We used a machine-learned model to estimate what the named method would give for every value below; these are not calculations or measurements. Some random noise has been added.

The surrogate r2SCAN+rVV10 result for the work of separation after relaxation of the Ru(0001)/SrF2(110) (fluorite structure) junction incorporating 2.1e14 atoms/cm² of P (remark: this method failed a lab check: a work of adhesion's change between two substrates) is 0.51 J/m².
For the association energy (energy released on pairing, with all species neutral) for the nearest-neighbour pair of the Mn_i defect and N on the O sublattice in rutile GeO2, the surrogate HSE06 value is 3.2 eV.
As for one Mn atom in an interstitial position at the buried interface of Cu (fcc)-covered Ge(110) (remark: an idealized interface), the interface segregation energy (referenced to the dopant inside the semiconductor, negative if the best interface site attracts it) with surrogate r2SCAN comes out at about -1.83 eV.
The interfacial segregation energy (energy at the preferred interface site, taking the semiconductor interior as zero) obtained with surrogate r2SCAN for Mg on a host lattice site at the interface of V3Pd on Ge(110) (remark: an idealized interface) is about -2.1 eV.
The table lists the surrogate r2SCAN bulk-to-interface transfer energy (dopant energy at the best interface site minus that in the semiconductor) for the Te_Si substitutional defect at the buried interface of AuCu (relaxed from COD 9004223)-covered Si(001) (remark: an idealized interface) as about -1.57 eV.
Density functional theory with surrogate r2SCAN puts the dopant segregation energy (best interface site relative to the semiconductor interior, negative if the interface is preferred) for Ga occupying one Si site at the interface that Si(001) forms with RuZn3 (remark: an idealized interface) at -1.3 eV.
The surrogate r2SCAN functional places the segregation energy per atom (most stable interface position minus a position inside the semiconductor) for Cr (bcc) on Si(001) with a substitutional Mg atom at the interface (remark: an idealized interface) at about -2.87 eV.
We report the surrogate HSE06 pairing energy (isolated neutral defects minus neutral pair, positive if bound) for a pair of adjacent defects in CaF2 (Fm-3m) comprising the Ti interstitial and the Ag-on-Ca substitution as 7.3 eV.
Here the association energy (energy released on pairing, with all species neutral) for the 1NN complex of interstitial Mo with one Sn atom in place of a host Si atom in Si2N2O (Cmc21) is given by surrogate HSE06 as 0.84 eV.
This section concerns Au on the Si sublattice and interstitial Cu side by side in SiGe, whose pairing energy (isolated neutral defects minus neutral pair, positive if bound) in surrogate HSE06 is 1.23 eV.
Using surrogate r2SCAN, we find that the interfacial dopant segregation energy for the Pb/Si(001) heterointerface hosting S at an interstitial site (remark: an idealized interface) is about -2.6 eV.
The surrogate r2SCAN result for the best-site segregation energy of an extra S atom between lattice sites at the TaNi2/SiGe(001) interface (remark: an idealized interface) is -1.7 eV.
